Learned estimates of DFT results for possibly hypothetical materials (not calculations)

[ML-r²SCAN] Mg₁₀Nb₂Ag₂Sn₄W (space group Cm, #8): energy of formation = -0.04 eV/atom
[ML-r²SCAN with hybrid band edges] Hf₀.₈Ga₀.₂O₁.₉/4H-SiC stack (remark: a learned potential made the glass; this method failed a lab check): electron barrier = 0.74 eV
[ML-r²SCAN] Mn₄GaB₄ (manganese gallium boride) (space group P4̄m2, #115): predicted band gap = 0.00 eV
[ML-r²SCAN with HSE06 band edges] Hf2Ga3 on InP(001) (remark: this method failed a lab check): electron barrier = 0.36 eV
[ML-r²SCAN] Ta/ZnS(001) Schottky contact: interface energy = 0.14 J/m²
[ML-r²SCAN+rVV10 with HSE06 band edges] Ir(111) on top of rock salt-type KCl(001): electron barrier = 3.60 eV
[ML-r²SCAN] intermetallic BaPdCuAl₅ (space group Imm2, #44): bulk modulus = 77 GPa
[ML-r²SCAN] AgPdO₃ (silver palladium oxide) (space group Cmmm, #65): energy of formation = -0.36 eV/atom
[ML-r²SCAN] Y₂Pt₄CuSb₃ (yttrium platinum copper antimonide) (space group P4̄m2, #115): energy of formation = -0.81 eV/atom
[ML-r²SCAN+U] Ba₉Fe₃Al₈Si₁₂O₄₈ (space group C2, #5): energy of formation = -3.21 eV/atom
[ML-r²SCAN+rVV10] amorphous La69Mo31 oxide (remark: a learned potential made the glass): formation energy = -3.25 eV/atom
[ML-r²SCAN+rVV10 with HSE06 band edges] TiSi₂(010) (Cmcm) on a KNdTe₂(101̄4) substrate (remark: this method failed a lab check; 4f levels left out): electron barrier = 0.45 eV
[ML-r²SCAN] LiBiW₂O₈ (lithium bismuth tungsten oxide) (space group P2/c, #13): energy of formation = -2.18 eV/atom
[ML-r²SCAN+rVV10, quasi-harmonic to first order] PrSnZn (space group Cmcm): mean linear thermal expansion at 300 K by r2SCAN = 13.4 10⁻⁶/K
[ML-r²SCAN] MgNiP (space group F-43m): shear modulus = 54 GPa
[ML-r²SCAN] barium pyroborate (space group P1, #1): static permittivity = 8.7